None of the values below was calculated or measured; each is a machine-learned estimate of what the named method would yield. Some random noise has been added.

The entry for the AgMg(110)/LaScO3(100) (orthorhombic perovskite structure) interface with Cl at a dose of 5.5e14 cm^-2 (remark: this method failed a lab check: a work of adhesion's change between two substrates) records the ML-r2SCAN+rVV10 relaxed film-substrate work of separation as 1.0 J/m².
The entry for Ag(111) on B-ended aluminium diboride-type TiB2(0001) with 3.6 atoms/nm² of N between them (remark: this method has passed no lab check, and failed one on pairs that react) records the ML-r2SCAN+rVV10 separation energy per unit area (after relaxation, impurity kept on the side that minimizes the energy) as 1.7 J/m².
For the segregation energy per dopant atom of the Bi-on-Si substitution at the plane of contact between TiPt3 and Si(111) (remark: an idealized interface), ML-r2SCAN yields -1.90 eV.
For Re at a site normally held by Ge and Ru substituting for Si side by side in SiGe (F-43m), we find the ML-HSE06 binding energy (cost of moving the two defects far apart, all species neutral) to be 1.1 eV.
Method: ML-r2SCAN; property: segregation energy per atom (most stable interface position minus a position inside the semiconductor); structure: one Mn atom in an interstitial position at the NiSb/Si(001) interface (remark: an idealized interface); value: about -2.38 eV.
The ML-r2SCAN segregation energy (best interface site versus semiconductor bulk, negative values favour pile-up) for Zr3Cu4Si2 on Si(110) with C substituting for Si at the interface (remark: an idealized interface) is about -1.5 eV.
In the ML-r2SCAN description of an interface holding N at 5.5 atoms per nm² between Ru(0001) and anti-CdI2-type Ta2C(01-12) (remark: not checked against measurements), the work of adhesion (energy per area to part the interface into relaxed surfaces, leaving the impurity where the energy is lower) is about 2.6 J/m².
The segregation energy (dopant energy at the best interface site minus that inside the semiconductor) that ML-r2SCAN assigns to the As_Si substitutional defect at the interface of Si(001) with an overlayer of Lu5Si3 (remark: an idealized interface) is -1.1 eV.
